1. 4H-SiC(0001) with a RuSb overlayer: ML-r2SCAN meta-GGA specific interfacial energy 1.3 J m-2
2. Ca$_4$Sr$_2$P$_3$I$_3$ in P$\bar{1}$, evaluated at temperature T = 300 K: ML-r2SCAN+rVV10 isotopically pure κ$_{ph}$ 1.5 W/(m·K)